Compound, Space group, Theory, Result
Cs4MnAs2S8, #2, ML-r2SCAN+rVV10, electron density of states mass 4.2 m_e
Be15FeS16, #217, ML-r²SCAN, net moment 0.075 μB/atom
Y2HgPd2Se6, #74, ML-r2SCAN+rVV10 shifted to the HSE06 gap, refractive index at 589 nm (along c) 3.81
Ba2V3O9, #4, ML-PBEsol+U, elastic constant (C12) 46 GPa